Machine-learning estimates for known or invented materials:

Crystal & Symmetry & Theory & Electronic dielectric constant \\
\hline
orthorhombic Ca$_2$GeSe$_4$ & Pnma, orthorhombic & ML-r2SCAN and r2SCAN+rVV10 & 5.04 \\
triclinic InGeO$_3$Br & P$\bar{1}$, triclinic & ML-r2SCAN and r2SCAN+rVV10 & 3.56 \\